Surrogate-model predictions

ML-predicted r²SCAN+rVV10 predicts that a MnF2(100)/CdGeAs2(110) stack has a work of separation per unit area of 0.42 J/m^2.
ML-predicted r²SCAN+rVV10 gives Al(111) bonded to LiYF4(112) (scheelite structure) (remark: this method failed a lab check: a work of adhesion's change between two substrates) an interface separation energy of 0.37 J/m^2.
ML-predicted r²SCAN+rVV10 gives a Ti2GaN(0001)/TmTl(100) stack a work of separation per unit area of 3.37 J/m^2.
ML-predicted r²SCAN+rVV10 gives a RuAl(110)/YCo5(11-21) stack a work of separation per unit area of 3.89 J/m^2.
ML-predicted r²SCAN+rVV10 predicts that a Pd(111)/HfSiS(001) stack has a work of separation per unit area of 1.94 J/m^2.
ML-predicted r²SCAN+rVV10 gives a Ti2O(0001)/MoB2(10-14) stack a work of separation per unit area of 5.62 J/m^2.
ML-predicted r²SCAN+rVV10 gives a Sn(110)/Y5Ge3(10-10) stack a work of separation per unit area of 2.25 J/m^2.
ML-predicted r²SCAN+rVV10 gives a Nb3Sn(100)/polar orthorhombic ZrO2(100) stack (remark: this method failed a lab check: work of separation) a work of separation per unit area of 2.43 J/m^2.
ML-predicted r²SCAN+rVV10 gives a NdMg2(110)/B6As(10-11) stack (remark: this method failed a lab check: work of separation) a work of separation per unit area of 2.99 J/m^2.
ML-predicted r²SCAN+rVV10 gives a Cu2SnS3(010)/Cu2GeS3(010) stack a work of separation per unit area of 1.28 J/m^2.
ML-predicted r²SCAN+rVV10 gives Bi(0001) on TaC(001) (rock salt structure) (remark: this method has passed no lab check, and failed one on pairs that react) an interface separation energy of 0.77 J/m^2.
ML-predicted r²SCAN+rVV10 predicts that a Mo(100)/Ag3Sn(001) stack has a work of separation per unit area of 3.19 J/m^2.
ML-predicted r²SCAN+rVV10 predicts that Ti(0001) on BN(110) (zinc blende structure) (remark: this method failed its lab check) has an interface separation energy of 3.65 J/m^2.
ML-predicted r²SCAN+rVV10 predicts that a Ti5Te4(100)/NiSb(10-10) stack has a work of separation per unit area of 1.04 J/m^2.
ML-predicted r²SCAN+rVV10 predicts that a TiH2(101)/Al(100) stack has a work of separation per unit area of 2.05 J/m^2.
ML-predicted r²SCAN+rVV10 predicts that a Sr3BiN(110)/CdCN2(01-12) stack has a work of separation per unit area of 0.83 J/m^2.
ML-predicted r²SCAN+rVV10 predicts that P-421c Pd4S(100) on R-3m RbTbSe2(10-14) (remark: this method failed a lab check: work of separation) has a work of separation per unit area of 1.29 J/m^2.
ML-predicted r²SCAN+rVV10 predicts that Fm-3m SnF3(111) on R-3 CaSnF6(01-12) has a work of separation per unit area of 0.32 J/m^2.
ML-predicted r²SCAN+rVV10 predicts that a Sc3InN(100)/YPo(100) stack has a work of separation per unit area of 1.54 J/m^2.
ML-predicted r²SCAN+rVV10 predicts that Pbam Ru5Si3(110) on I-42d MgGeP2(110) (remark: this method failed a lab check: work of separation) has a work of separation per unit area of 2.99 J/m^2.
ML-predicted r²SCAN+rVV10 predicts that a Ti3Al(0001)/YSe(100) stack has a work of separation per unit area of 1.9 J/m^2.
ML-predicted r²SCAN+rVV10 gives a LaMg3(100)/NaNO3(10-11) stack (remark: this method failed a lab check: work of separation) a work of separation per unit area of 0.85 J/m^2.
ML-predicted r²SCAN+rVV10 gives Pd(111) bonded to OsB2(210) (ruthenium diboride structure) (remark: this method has passed no lab check, and failed one on pairs that react) an interface separation energy of 3.7 J/m^2.
ML-predicted r²SCAN+rVV10 gives an Ag(111)/Cu2GeTe3(101) stack a work of separation per unit area of 1.16 J/m^2.